Task: estimate the ML-r2SCAN result for Nb$_{3}$Ir/β-Ga$_{2}$O$_{3}$(001).
Answer: specific interfacial energy -0.06 J m-2

Q: What does an ML model of a dielectric-dependent hybrid + spin-orbit coupling give for a K$_{0.5}$Na$_{0.5}$TaO$_{3}$/SrTiO$_{3}$ heterostructure, strained to CaZrO$_{3}$ (001) (remark: this method failed a lab check)?
A: The barrier height for holes going from K$_{0.5}$Na$_{0.5}$TaO$_{3}$ to SrTiO$_{3}$ is -0.37 eV.

Q: What does ML-HSE06+D3 give for In$_{5}$Lu$_{3}$O$_{12}$ (P$\bar{1}$)?
A: The formation enthalpy is -2.46 eV per atom.

Q: What does ML-r2SCAN give for U$_{2}$Mg$_{4}$Na$_{3}$K$_{3}$S$_{12}$ (R$\bar{3}$c) (temperature: 300)?
A: The average LTC at 300 K excluding isotope scattering, from r2SCAN Boltzmann transport calculations is 1.53 W/(m K).

Q: What does an ML model of a dielectric-dependent hybrid + spin-orbit coupling give for PbTiO3/Ca0.5Pb0.5Hf0.75Ti0.25O3 on LSAT(001) (remark: this method failed a lab check)?
A: The barrier height for holes going from PbTiO$_{3}$ to Ca$_{0.5}$Pb$_{0.5}$Hf$_{0.75}$Ti$_{0.25}$O$_{3}$ is -0.04 eV.

Task: estimate the ML-r2SCAN result for Ni$_{12}$PrB$_{6}$ (100) (Cmc2$_{1}$).
Answer: surface energy 2.33 J m-2

Task: estimate the ML-r2SCAN with HSE06's shift result for amorphous Nb47La38Al15 oxide (remark: a learned potential made the glass; this method failed a lab check).
Answer: estimated Tauc bandgap E$_{g}$ 4.59 eV

Task: estimate the ML-RPBE result for Rh$_{2}$Al$_{6}$Zr$_{2}$Sr$_{3}$O$_{19}$ (010) (P$\bar{1}$).
Answer: N adsorption energy (RPBE) 1.82 eV

Q: What does ML-r2SCAN+rVV10 give for the Mo$_{2}$C(101)/Nb(110) interface (remark: this method failed a lab check)?
A: The work of separation is 4.69 J m-2.

Task: estimate the ML-r2SCAN+U result for CaLaO$_{3}$ (R$\bar{3}$).
Answer: formation enthalpy -3.13 eV per atom

Q: What does ML-HSE06 give for the (100) facet of sodium trithiocarbonate (Na$_{2}$CS$_{3}$) (C2/c) (from the bulk band edges)?
A: The IP is 5.33 eV.

Task: estimate the ML-HSE06 result for Sm$_{2}$Cs$_{2}$SiGeS$_{8}$ (Pm) (remark: 4f levels left out).
Answer: estimated band gap E$_{g}$ 3.30 eV

Q: What does ML-HSE06 give for Si$_{Sb}$ in SbO$_{5}$As (P2$_{1}$2$_{1}$2$_{1}$) (remark: further charges may be stable)?
A: The (−/0) level relative to the valence band maximum is 1.51 eV.

Q: What does ML-r2SCAN give for Nb$_{3}$BP (Cmcm)?
A: The plasma energy ħω_p is 3.74 eV.

Q: What does ML-r2SCAN+rVV10 give for SnPdS (100) (Pca2$_{1}$)?
A: The surface energy is 1.04 J m-2.

Task: estimate the ML-r2SCAN result for InBaBSe$_{4}$ (010) (I222).
Answer: surface energy 0.22 J m-2

Q: What does ML-r2SCAN with hybrid band edges give for an amorphous Ca$_{0.6}$Ti$_{0.4}$O$_{1.4}$/GaN gate stack (remark: a learned potential made the glass; this method failed a lab check)?
A: The electron tunneling barrier is 1.55 eV.

Task: estimate the ML-r2SCAN result for MgPd/c-BN(110).
Answer: specific interfacial energy 3.68 J m-2

Q: What does ML-r2SCAN give for NiTa$_{2}$H$_{3}$ (Cc)?
A: The formation enthalpy is -0.17 eV per atom.

Q: What does ML-r2SCAN+rVV10 give for 1L-TiS$_{3}$ supported on TaN(110)?
A: The unrelaxed work of separation W$_{sep}$ is 4.88 J m-2.

Q: What does ML-r2SCAN+rVV10 give for amorphous Hf58Zr24Ta14Al4 oxide (remark: a learned potential made the glass)?
A: The ΔE$_{f}$ is -3.59 eV per atom.

Q: What does ML-r2SCAN give for Be7BO7N (P3m1)?
A: The hole effective mass m$_{h}$* is 2.60 mₑ.

Task: estimate the ML-r2SCAN result for SnBa$_{2}$Sb$_{2}$ (011) (Cmc2$_{1}$) (from the bulk band edges).
Answer: IP 3.30 eV

Q: What does ML-r2SCAN+rVV10 give for 1L-SnSe supported on PtTe?
A: The unrelaxed work of separation W$_{sep}$ is 0.42 J m-2.